Within ML-r2SCAN shifted to the HSE06 gap + spin-orbit coupling, LaLuTe3 (Pnma, orthorhombic) is found to have an index of refraction for c-polarized light (589 nm) of 3.7.

K2Rb2ZnAs2 (R-3m, rhombohedral) was studied in ML-r2SCAN+rVV10 shifted to the HSE06 gap, where its index of refraction for c-polarized light (589 nm) equals 3.4.

Within ML-r2SCAN shifted to the HSE06 gap, Ra2Li5TiReRhO12 (P-1, triclinic) is found to have an index of refraction for c-polarized light (589 nm) of 2.3.

Sr4ScTaO8 (Cmmm) was studied in ML-r2SCAN+U shifted to the HSE06 gap, where its index of refraction for c-polarized light (589 nm) equals 2.0.

Within ML-r2SCAN shifted to the HSE06 gap, KLi2NpO5 (Immm, orthorhombic) is found to have an index of refraction for c-polarized light (589 nm) of 2.0.

Within ML-r2SCAN shifted to the HSE06 gap, Mg9Zn2CdS12 (I-42m, tetragonal) is found to have an index of refraction for c-polarized light (589 nm) of 2.1.

Within ML-r2SCAN+rVV10 shifted to the HSE06 gap, C14H16CdN10O8 (P-1, triclinic) is found to have an index of refraction for c-polarized light (589 nm) of 1.8.

Within ML-r2SCAN+rVV10 shifted to the HSE06 gap, CaMg2BiAs (P3m1, trigonal) is found to have an index of refraction for c-polarized light (589 nm) of 3.8.

K2Sr2BiSb (P4mm) was studied in ML-r2SCAN shifted to the HSE06 gap + spin-orbit coupling, where its index of refraction for c-polarized light (589 nm) equals 3.4.

Within ML-r2SCAN+rVV10 shifted to the HSE06 gap, Cs2ZrI5Cl (I4mm, tetragonal) is found to have an index of refraction for c-polarized light (589 nm) of 2.2.

Within ML-r2SCAN+rVV10 shifted to the HSE06 gap, Ra4CdTe5 (R-3m) is found to have an index of refraction for c-polarized light (589 nm) of 2.8.

Tl5Fe2Mo3N20O5 (Pbca, orthorhombic) was studied in ML-r2SCAN+rVV10 shifted to the HSE06 gap, where its index of refraction for c-polarized light (589 nm) equals 2.7.